Calculated results with some random noise added

{"formula": "4H-SiC", "case": "pair made of As replacing Si and vanadium replacing Si", "xc": "approximate hybrid DFT (HSE06)", "complex binding energy ((As_Si–vanadium_Si)^+ from As_Si^+ + vanadium_Si^0, energy released on pairing) [eV]": 0.33}